Rough figures, taken from calculations and perturbed at random.

If approximate r²SCAN+rVV10 with HSE06 band edges is used for the Bi2Te3/MoSi2N4 vdW heterojunction, the resulting CBO (top layer − the bottom layer) is -1.6 eV.
Approximate r²SCAN+rVV10 with HSE06 band edges puts the CBO (top layer − the bottom layer) for the PbO/Sb2Te2Se vdW heterojunction at 2.8 eV.
Applied to WSi2N4 on BiI3, approximate r²SCAN+rVV10 with HSE06 band edges gives the CBO (top layer − the bottom layer) as about 1.63 eV.
For the WTeSe/Mo0.5W0.5Te2 vdW heterojunction, approximate r²SCAN+rVV10 with HSE06 band edges gives the CBO (top layer − the bottom layer) as -0.52 eV.
Going by approximate r²SCAN+rVV10 with HSE06 band edges, the CBO (top layer − the bottom layer) for SnS on PdSe2 should be about 0.76 eV.
The CBO (top layer − the bottom layer) that approximate r²SCAN+rVV10 with HSE06 band edges assigns to the BiOBr/In2Se3-oct vdW heterojunction is 0.78 eV.
Density functional theory with approximate r²SCAN+rVV10 with HSE06 band edges puts the CBO (top layer − the bottom layer) for the SnSe2/HfSSe vdW heterojunction at about 0.19 eV.
For the BiTeCl/SnS2 vdW heterojunction, we find the approximate r²SCAN+rVV10 with HSE06 band edges CBO (top layer − the bottom layer) to be about -0.1 eV.
For a system consisting of the PbI2/ZrNI vdW heterojunction, the approximate r²SCAN+rVV10 with HSE06 band edges CBO (top layer − the bottom layer) is about 0.30 eV.
With the approximate r²SCAN+rVV10 with HSE06 band edges functional, the CBO (top layer − the bottom layer) for WSSe on PtSeTe works out to 0.23 eV.
Density functional theory with approximate r²SCAN+rVV10 with HSE06 band edges puts the CBO (top layer − the bottom layer) for the LaOBr/BiITe vdW heterojunction at about 2.25 eV.
According to approximate r²SCAN+rVV10 with HSE06 band edges, the CBO (top layer − the bottom layer) for the MoSeTe/ZrSeS vdW heterojunction (remark: unreliable, as it has next to no gap) equals 1.01 eV.
Estimated CBO (top layer − the bottom layer) for the WSeTe/BiTeI vdW heterojunction (remark: unreliable, as it has next to no gap) (approximate r²SCAN+rVV10 with HSE06 band edges): 1.26 eV.
Result for the MoSTe/WSeS vdW heterojunction, approximate r²SCAN+rVV10 with HSE06 band edges level, CBO (top layer − the bottom layer): 0.1 eV.
